{"formula": "Al3Sc(111) on HfO2(111) (baddeleyite structure)", "xc": "ML-r2SCAN+rVV10", "remark": "this method failed a lab check", "work of adhesion (limited to the metal's work of cohesion) [J m⁻²]": 1.2}
{"formula": "Rh(001)–Ta2C(01−11) interface", "xc": "ML-r2SCAN+rVV10", "remark": "this method failed a lab check", "work of adhesion (limited to the metal's work of cohesion) [J m⁻²]": 5}
{"formula": "Ni(111)–V-terminated SrVO3(001) interface", "xc": "ML-r2SCAN+rVV10", "remark": "this method failed a lab check", "work of adhesion (limited to the metal's work of cohesion) [J m⁻²]": 1.9}
{"formula": "Pb(001)–Ti-terminated Ti2SC(0001) interface", "xc": "ML-r2SCAN+rVV10", "remark": "this method failed a lab check", "work of adhesion (limited to the metal's work of cohesion) [J m⁻²]": 0.9}